Estimates for ideal, clean interfaces

ML-predicted r2SCAN+rVV10 gives bcc Mo(100) covered by tetragonal Ti2N(210) a W_sep of 4.63 J m-2.

ML-predicted r2SCAN+rVV10 predicts that tetragonal Ta2Ni(211) covered by tetragonal PdHg(101) has a W_sep of 3.41 J m-2.

ML-predicted r2SCAN+rVV10 predicts that cubic CaSe(100) covered by tetragonal CuInSe2(110) has a W_sep of 0.33 J m-2.

ML-predicted r2SCAN+rVV10 predicts that hexagonal NaO(10-10) covered by α-Ga(111) (remark: this method failed a lab check: work of separation) has a W_sep of 1.25 J m-2.

ML-predicted r2SCAN+rVV10 predicts that Cmcm Ta3N5(110) on Pnma K2SO4(100) has a W_sep of 0.71 J m-2.

ML-predicted r2SCAN+rVV10 gives Cmc21 Ge2ON2(100) on P3121 BaZnO2(0001) a W_sep of 2.13 J m-2.

ML-predicted r2SCAN+rVV10 predicts that the Fe(110)/Ni2Si(101) interface (remark: this method has passed no lab check, and failed one on pairs that react) has a W_sep of 4.6 J m-2.

ML-predicted r2SCAN+rVV10 gives rhombohedral Y6WO12(11-20) covered by tetragonal Sn(100) (remark: this method failed a lab check: work of separation) a W_sep of 0.73 J m-2.

ML-predicted r2SCAN+rVV10 predicts that tetragonal TiAlN2(001) [rock salt (100)] covered by β-Mo2N(001) has a W_sep of 4.35 J m-2.

ML-predicted r2SCAN+rVV10 predicts that tetragonal AlInAs2(112) [zincblende (110)] covered by fcc Ac(110) (remark: this method failed a lab check: work of separation) has a W_sep of 1.94 J m-2.

ML-predicted r2SCAN+rVV10 predicts that bcc Na(111) covered by rhombohedral Sb(0001) has a W_sep of 0.79 J m-2.

ML-predicted r2SCAN+rVV10 predicts that the CuPd(110)/BaO-terminated BaSnO3(001) interface (remark: this method failed a lab check: a work of adhesion's change between two substrates) has a W_sep of 0.9 J m-2.

ML-predicted r2SCAN+rVV10 predicts that M'-GdTaO4(001) covered by orthorhombic Y3TaO7(010) has a W_sep of 1.7 J m-2.

ML-predicted r2SCAN+rVV10 predicts that cubic V3Ge(100) covered by B20 PdGa(100) has a W_sep of 3.75 J m-2.

ML-predicted r2SCAN+rVV10 gives cubic Fe(110) covered by cubic ScSe(100) a W_sep of 2.14 J m-2.

ML-predicted r2SCAN+rVV10 gives hexagonal FeSn(10-10) covered by hexagonal Zr(10-10) a W_sep of 3.22 J m-2.

ML-predicted r2SCAN+rVV10 predicts that tetragonal Zr3Ge(100) covered by orthorhombic ZrPtGe(100) has a W_sep of 3.49 J m-2.

ML-predicted r2SCAN+rVV10 predicts that rhombohedral RbErS2(10-14) covered by zinc-blende ZnTe(110) has a W_sep of 0.4 J m-2.

ML-predicted r2SCAN+rVV10 gives half-Heusler LiAlSi(100) covered by cubic GaSb(100) a W_sep of 2.41 J m-2.

ML-predicted r2SCAN+rVV10 gives tetragonal Zr3GeO8(101) covered by orthorhombic HfSi2(010) (remark: this method failed a lab check: work of separation) a W_sep of 2.17 J m-2.

ML-predicted r2SCAN+rVV10 gives CsCl-type NdZn(111) covered by CsCl-type TbZn(100) a W_sep of 2.83 J m-2.

ML-predicted r2SCAN+rVV10 gives Fm-3m Ni(110) on P63/mmc Os(10-11) a W_sep of 5.3 J m-2.

ML-predicted r2SCAN+rVV10 gives fcc Rh(100) covered by tetragonal V3B2(201) a W_sep of 5.88 J m-2.

ML-predicted r2SCAN+rVV10 gives I41/amd YSi2(001) on I4/mcm W2B(001) a W_sep of 5.51 J m-2.

ML-predicted r2SCAN+rVV10 predicts that hexagonal NbN(10-11) covered by fcc Ag(100) has a W_sep of 2.49 J m-2.

ML-predicted r2SCAN+rVV10 predicts that Fm-3m Pd(100) on R-3m CuCrO2(1-102) (remark: this method failed a lab check: work of separation) has a W_sep of 1.83 J m-2.

ML-predicted r2SCAN+rVV10 predicts that C49 ZrSi2(021) covered by hexagonal MnAs(10-10) has a W_sep of 1.86 J m-2.

ML-predicted r2SCAN+rVV10 gives rhombohedral RbErS2(10-11) covered by trigonal Pr2O2S(01-11) a W_sep of 0.93 J m-2.

ML-predicted r2SCAN+rVV10 predicts that tetragonal CuMnAs(001) covered by cubic FeRh(100) has a W_sep of 3.57 J m-2.

ML-predicted r2SCAN+rVV10 predicts that Rh(001) on CaSnO3(001) (orthorhombic perovskite structure) (remark: this method failed a lab check: a work of adhesion's change between two substrates) has a W_sep of 2.29 J m-2.

ML-predicted r2SCAN+rVV10 predicts that the Cu(001)/NbO(110) interface (remark: this method has passed no lab check, and failed one on pairs that react) has a W_sep of 2.61 J m-2.

ML-predicted r2SCAN+rVV10 gives orthorhombic SiS2(010) covered by Heusler Co2FeGa(100) (remark: this method failed a lab check: work of separation) a W_sep of 1.53 J m-2.